Formula  Functional  Remark  Electron barrier [eV]
tetragonal W₅Si₃(110) on top of cubic ScN(100)  ML-r2SCAN+rVV10 with HSE06 band edges  this method failed a lab check  -0.06
I4/mmm Pt2Si(100) on Fm-3m LiI(100)  ML-r2SCAN+rVV10 with HSE06 band edges  this method failed a lab check  3.14
orthorhombic CaAg(010) on top of monoclinic Ba₃P₁₄(011)  ML-r2SCAN+rVV10 with HSE06 band edges  this method failed a lab check  0.47
trigonal Sc₂C(011̄1) on top of rhombohedral B₆As(101̄1)  ML-r2SCAN+rVV10 with HSE06 band edges  this method failed a lab check  1.18
hexagonal Ti(0001) on top of trigonal SrMg₂Bi₂(0001)  ML-r2SCAN+rVV10 with HSE06 band edges  this method failed a lab check  0.18
hexagonal Hf(101̄0) on top of tetragonal MgH₂(100)  ML-r2SCAN+rVV10 with HSE06 band edges  this method failed a lab check  1.39
orthorhombic CuTe(001) on top of trigonal CaZn₂P₂(0001)  ML-r2SCAN+rVV10 with HSE06 band edges  this method failed a lab check  1.54
fcc Ag(111) on top of tetragonal CdSnP₂(110)  ML-r2SCAN+rVV10 with HSE06 band edges  this method failed a lab check  0.38
fcc Al(100) on top of rhombohedral KDyS₂(101̄1)  ML-r2SCAN+rVV10 with HSE06 band edges  this method failed a lab check; 4f levels left out  0.77
hexagonal Ru₇B₃(101̄0) on top of monoclinic LaVO₄(011)  ML-r2SCAN+rVV10 with HSE06 band edges  this method failed a lab check  1.09
bcc Nb(110) on top of tetragonal Si₃Ge(110) [diamond structure (100)]  ML-r2SCAN+rVV10 with HSE06 band edges  this method failed a lab check  0.36
hexagonal Ti(0001) on top of trigonal BaMg₂Sb₂(0001)  ML-r2SCAN+rVV10 with HSE06 band edges  this method failed a lab check  0.14
cubic CoSi₂(111) on top of β-TeO₃(011̄2), lattice match 4  ML-r2SCAN+rVV10 with HSE06 band edges  this method failed a lab check  -0.05
hexagonal ScB₂(101̄1) on top of wurtz-stannite Cu₂ZnSiS₄(010)  ML-r2SCAN+rVV10 with HSE06 band edges  this method failed a lab check  1.20
orthorhombic Cu₂SnTe₃(121) on top of TiO₂(112) [I4₁/amd]  ML-r2SCAN+rVV10 with HSE06 band edges  this method failed a lab check  0.22
bcc W(100) on top of orthorhombic AlGaN₂(010) [wurtzite (10-10)], lattice match 2  ML-r2SCAN+rVV10 with HSE06 band edges  this method failed a lab check  1.74